Surrogate-model predictions for materials that may not exist (not simulated directly).

We ran ML-r2SCAN on tetragonal Au1 Ga3 Zn4 (#123) and found that its Im ε_inter at ħω = 2 eV is 19.8. When orthorhombic Au1 C1 Sb1 Y4 (#63) is calculated with ML-r2SCAN, the Im ε_inter at ħω = 2 eV is 12.2. When monoclinic Rh1 Y3 Zn5 (#10) is calculated with ML-r2SCAN, the Im ε_inter at ħω = 2 eV is 14.7. When CrSi2-type HfSn2 is calculated with ML-r2SCAN, the Im ε_inter at ħω = 2 eV is 25.3. When tetragonal ordered Al2.5In2.5Ni (#140) is calculated with ML-r2SCAN, the Im ε_inter at ħω = 2 eV is 31.0. When Ba2In3Si2 (C2/m) is calculated with ML-r2SCAN, the Im ε_inter at ħω = 2 eV is 19.8. When rhombohedral As3 Ni2 Pd2 Th5 (#166) is calculated with ML-r2SCAN, the Im ε_inter at ħω = 2 eV is 14.1. When tetragonal Cu4 Ga3 Ge1 Y2 (#115) is calculated with ML-r2SCAN, the Im ε_inter at ħω = 2 eV is 12.7. We ran ML-r2SCAN on orthorhombic Ac1 Si1 (#62) and found that its Im ε_inter at ħω = 2 eV is 17.3. When tetragonal Co1 Ru5 V4 (#123) is calculated with ML-r2SCAN, the Im ε_inter at ħω = 2 eV is 40.1. When tetragonal Mg1 Rh3 Sc4 (#123) is calculated with ML-r2SCAN, the Im ε_inter at ħω = 2 eV is 9.5. We ran ML-r2SCAN on cubic Co2 Hf1 Sc1 Zn2 Zr1 (#225) and found that its Im ε_inter at ħω = 2 eV is 17.8. We ran ML-r2SCAN on rhombohedral Cu1 La1 Yb4 Zn2 (#166) and found that its Im ε_inter at ħω = 2 eV is 12.9. We ran ML-r2SCAN on monoclinic Ag7 Al3 Si2 (#10) and found that its Im ε_inter at ħω = 2 eV is 19.9. When hexagonal Co6 Ge6 Tb1 (#191) is calculated with ML-r2SCAN, the Im ε_inter at ħω = 2 eV is 16.9. We ran ML-r2SCAN on Mg2Ta5TiNb7W (P3m1) and found that its Im ε_inter at ħω = 2 eV is 18.9. We ran ML-r2SCAN on monoclinic Al1 Au2 Zr8 (#12) and found that its Im ε_inter at ħω = 2 eV is 23.7. When rhombohedral Ca1 Ga9 Sc2 (#166) is calculated with ML-r2SCAN, the Im ε_inter at ħω = 2 eV is 29.5. When tetragonal Au3 Fe1 Ge4 Sr2 (#115) is calculated with ML-r2SCAN, the Im ε_inter at ħω = 2 eV is 15.1. When trigonal Al1 Ru4 Si3 (#154) is calculated with ML-r2SCAN, the Im ε_inter at ħω = 2 eV is 13.0. When tetragonal Mg3 Ru1 Zn2 (#123) is calculated with ML-r2SCAN, the Im ε_inter at ħω = 2 eV is 18.2. We ran ML-r2SCAN on tetragonal Ta1 W2 Zn1 (#123) and found that its Im ε_inter at ħω = 2 eV is 27.7. We ran ML-r2SCAN on orthorhombic Al9 Co1 Rh7 Sc3 Y12 (#38) and found that its Im ε_inter at ħω = 2 eV is 17.4. We ran ML-r²SCAN+rVV10 on hexagonal Ni1 Sb1 Sr1 (#194) and found that its Im ε_inter at ħω = 2 eV is 8.2.